- non-crystalline In₁₈Te₈₂: ML-r2SCAN+rVV10 (remark: a learned potential made the glass) Young's modulus E 21.4 GPa
- amorphous Ta46La39Ti15 oxide: ML-r2SCAN+rVV10 (remark: a learned potential made the glass) Young's modulus E 89 GPa
- amorphous Hf87N7Si6 oxide: ML-r2SCAN+rVV10 (remark: a learned potential made the glass) Young's modulus E 144 GPa
- non-crystalline Sn₀.₇₆In₀.₂Zn₀.₀₄O₁.₈₆: ML-r2SCAN+rVV10 (remark: a learned potential made the glass) Young's modulus E 124 GPa